Surrogate-model predictions

formula	symmetry	system	method	remark	transition level (−2/−4) above Ev [eV]
monoclinic HfO2	P2_1/c	complex of Lu substituting for Hf and N in an interstitial position	estimated HSE06 hybrid DFT	shallow levels aren't counted	3.92